Values estimated by a neural network for known or invented materials (not first-principles results)

[ML-HSE06 with spin–orbit coupling] MgSe0.8125S0.1875/In0.625Ga0.375As0.8125P0.1875, (001) orientation, at the in-plane lattice constant of InP (remark: this method failed a lab check): hole barrier from the first layer into the second = -1.80 eV
[ML-r²SCAN+U] RbMoSeO6 [P42nm]: energy of formation = -1.48 eV/atom
[ML-r²SCAN with HSE06 band edges] ScZn on Ge(001) (remark: this method failed a lab check): electron barrier = 0.28 eV
[ML-r²SCAN+U] nickel hafnium oxide (Ni3HfO5) [Pmma]: mean electron mass = 1.93 m_e
[ML-r2SCAN meta-GGA] amorphous Ni51Al28Ta21 (remark: a learned potential made the glass; the modulus is about 15% above a fully relaxed glass's): Young's modulus = 145 GPa
[ML-r²SCAN+U] manganese palladium oxide (MnPdO4) [P2/m]: mean linear thermal expansion at 300 K = 5.5 ppm/K
[ML-r²SCAN+rVV10 with HSE06 band edges] thallium lutetium telluride (TlLuTe2) [R-3m], Mg atom occupying a Tl lattice site (MgTl), in the growth that favours it most (remark: further charges may be stable): formation energy with Fermi level in mid gap = 1.15 eV
[ML-r2SCAN meta-GGA] YZn8 [I4/mmm], Y and Zn on each other's sites, charge: 0: energy to exchange two nearby atoms = 1.99 eV
[ML-r²SCAN+rVV10] Si(100) covered by MgCN2(01-12) (remark: this method failed a lab check): work of separation = 0.71 J/m²
[an ML model of the study of adsorption in HSE06+D4 (starting from r²SCAN's structures)] Mg4Rh [I4/m], (121) surface: adsorption energy of HCOO by HSE06+D4 = -3.11 eV
[ML-HSE06 hybrid DFT] Na15Ag(CN2)8 [Cm]: predicted band gap = 4.06 eV
[ML-r²SCAN+rVV10] potassium thallium chloride (KTl4Cl5) [Immm]: hole mass = 0.71 m_e